Calculated results with some random noise added

monoclinic InGaZnO4 in #10, (Sn(Ga) + Li(Zn)) complex, modeled as an ordered alloy | approximate DFT-HSE06 | binding energy (Li(Zn)′ + Sn(Ga)^{•} -> (Li(Zn)-Sn(Ga))^{×}, > 0 is attractive): 0.43 eV